Values estimated by a neural network

* Ta2Gd2B6As4O23(100) in P2_1/c, #14, from the bulk band edges: ML-HSE ionization energy 7.7 eV